Surrogate-model predictions

When rhombohedral SnSb2Te4(0001) with a cubic Ir(110) overlayer is calculated with estimated r2SCAN+rVV10 (remark: this method failed a lab check: work of separation), the work of separation is 2.39 J/m². When Pnma MoO3(100) on Fm-3m CdF2(111) is calculated with estimated r2SCAN+rVV10, the work of separation is 0.18 J/m². When orthorhombic Pt2Ge3(100) with a hexagonal Re(10-10) overlayer is calculated with estimated r2SCAN+rVV10, the work of separation is 3.48 J/m². When orthorhombic SiSe2(010) with a hexagonal TiB2(10-12) overlayer is calculated with estimated r2SCAN+rVV10 (remark: this method failed a lab check: work of separation), the work of separation is 2.18 J/m². We ran estimated r2SCAN+rVV10 on rhombohedral KPrS2(10-14) with an antiperovskite Sr3BiN(110) overlayer and found that its work of separation is 0.65 J/m². When hexagonal Ru(10-11) with a C15 MgCu2(110) overlayer is calculated with estimated r2SCAN+rVV10, the work of separation is 3.91 J/m². When I4/mcm Mo5Ge3(100) on Pcca BiGaO3(100) is calculated with estimated r2SCAN+rVV10 (remark: this method failed a lab check: work of separation), the work of separation is 1.64 J/m². When Fd-3m HfMo2(111) on Im-3m Fe(100) is calculated with estimated r2SCAN+rVV10, the work of separation is 4.53 J/m². We ran estimated r2SCAN+rVV10 on cubic TiW(110) [bcc (110)] with a δ-NbN(100) overlayer and found that its work of separation is 3.32 J/m². When Pm-3m Cu3Au(110) on P2/c LuTaO4(010) is calculated with estimated r2SCAN+rVV10 (remark: this method failed a lab check: work of separation), the work of separation is 0.86 J/m². We ran estimated r2SCAN+rVV10 on antiperovskite Ti3AlN(100) with a rhombohedral PdCoO2(01-12) overlayer and found that its work of separation is 3.36 J/m². When Pm-3m SrTiO3(110) on Pmc21 InGaN2(100) [wurtzite (11-20)] is calculated with estimated r2SCAN+rVV10, the work of separation is 1.63 J/m². We ran estimated r2SCAN+rVV10 on cubic Nb3Pt(110) with a cubic Mo3Ga(100) overlayer and found that its work of separation is 4.93 J/m². When CsCl-type PrCd(110) with a hexagonal PtSn(10-11) overlayer is calculated with estimated r2SCAN+rVV10, the work of separation is 2.73 J/m². When pyrite-type PtAs2(110) with a cubic MgPd(110) overlayer is calculated with estimated r2SCAN+rVV10 (remark: this method failed a lab check: work of separation), the work of separation is 2.17 J/m². When P63/mmc Hf2S(0001) on Fm-3m SnF3(111) is calculated with estimated r2SCAN+rVV10 (remark: this method failed a lab check: work of separation), the work of separation is 2.2 J/m².